Compound; Method; Band offset VBM(GeO2) − VBM(Si3N4) [eV]
Si3N4(11-20) (P63/m) with a GeO2(110) (P42/mnm) overlayer; ML-r2SCAN+rVV10 with HSE06 band edges; -1.16